{"formula": "Na₄GeH₃SCl₃", "sg": "Pnna", "xc": "ML-DFT (r2SCAN)", "predicted band gap E_g [eV]": 4.3}
{"formula": "DyGa3", "sg": "R-3m", "case": "(20-25) surface", "xc": "ML-DFT (r2SCAN)", "surface formation energy [J/m^2]": 1.0}
{"formula": "monoclinic Pd₇Se₂ (100) on tetragonal Si₃Ge (112) [diamond structure (110)], coincidence cell 2", "xc": "ML-r2SCAN+rVV10", "remark": "this method failed a lab check", "ideal work of separation [J/m^2]": 3.1}
{"formula": "54.5SiO₂-38.5MgO-7Li₂O glass (mol%)", "xc": "ML-DFT (r2SCAN)", "remark": "a learned potential made the glass", "static dielectric constant ε_0": 6.6}
{"formula": "Ta₉Be₃Se₈S₄", "sg": "P4/mmm", "xc": "ML-DFT (r2SCAN)", "bulk modulus [GPa]": 65}
{"formula": "Mg6Co3RuO12", "sg": "R32", "xc": "ML-r2SCAN+U", "shear modulus [GPa]": 102}
{"formula": "Cu₃Au (111)/olivine-type Mg₂SiO₄ (100)", "xc": "ML-r2SCAN+rVV10 with HSE06 band edges", "E_c − E_F at the interface [eV]": 3.7}
{"formula": "hafnium scandium niobium nitride HfSc₂NbN₄", "sg": "Pc", "case": "(110)-oriented surface", "xc": "ML-DFT (r2SCAN)", "work function φ [eV]": 2.4}
{"formula": "TaC in contact with AlGaN₂ (101̄0)", "xc": "ML-r2SCAN with HSE06 band edges", "remark": "this method failed a lab check", "E_c − E_F at the interface [eV]": 1.5}
{"formula": "protactinium iodide PaI₅", "sg": "C2/c", "xc": "ML-r2SCAN+rVV10", "hole effective mass m_h* [mₑ]": 2.1}
{"formula": "Sm2ZrS5", "sg": "Pnma", "case": "(100) surface", "xc": "ML-r2SCAN+rVV10", "surface formation energy [J/m^2]": 0.9}
{"formula": "Hf-Ti-Cd-Rh compound HfTiCd₁₇Rh₆", "sg": "P1", "xc": "ML-DFT-PBEsol", "shear modulus [GPa]": 33}